Neural-network predictions for possibly hypothetical materials:

cubic Cr1 F7 Li4 in F-43m / ML-r2SCAN+U+rVV10 / me*: 5.2 m_e
monoclinic P1 Sb1 Sr2 Zn1 in P2₁/m / ML-r2SCAN+rVV10 / mh*: 0.230 m_e
triclinic Ca1 O4 Se1 in P1 / ML-DFT-r2SCAN / mh*: 9.5 m_e
interface between Ru₃Sr and a-SiO₂ / ML-DFT-r2SCAN (remark: a learned potential made the glass; this method failed a lab check) / eWF: 2.99 eV
tetragonal C2 F13 Hf4 K1 N4 in P-42₁m / ML-DFT-r2SCAN / predicted Eg: 4.07 eV
K2Zr(PO4)2 in P-3 / ML-DFT-HSE06 / predicted Eg: 6.38 eV
Ca2ZnF6 in C2/m, at 300 K / ML-DFT-r2SCAN / kL (no isotope scattering): 2.22 W m⁻¹ K⁻¹
orthorhombic Pd4 Sr3 Zn4 in Immm, (Pd_Zn + Zn_Pd) defect complex, charge: 0 / ML-DFT-r2SCAN / formation energy of a close antisite pair: 0.59 eV
amorphous Ge₃₉Te₈S₅₃ / ML-r2SCAN+rVV10 (remark: a learned potential made the glass) / formation energy per atom (E_form): -0.20 eV atom⁻¹
amorphous Ge14Se86 / ML-r2SCAN+D3 (remark: a learned potential made the glass) / formation energy per atom (ΔEf): -0.03 eV atom⁻¹
trigonal Ge2 O14 Sc3 Sr3 Ta1 in P321 / ML-r2SCANh / total (electronic + ionic) dielectric constant: 16.4
HfTe₂ (0001) (P-3m1) on an YOF (0001) (R-3m) substrate / ML-r2SCAN+rVV10 with HSE06 band edges (remark: this method failed a lab check) / n-SBH: 4.14 eV
monoclinic Ca3 Ge1 Pt3 in C2/m, (110) slab / ML-DFT-r2SCAN / surface formation energy: 0.92 J m⁻²
LaCr3O6 in Pnma / ML-DFT-HSE06 / predicted Eg: 4.17 eV
monoclinic C3 Ca2 Ti2 in C2/m, (10-1) slab / ML-DFT-PBEsol / surface formation energy: 1.24 J m⁻²
monoclinic Ba1 Ge2 O7 Zr1 in C2 / ML-DFT-r2SCAN / mh*: 3.22 m_e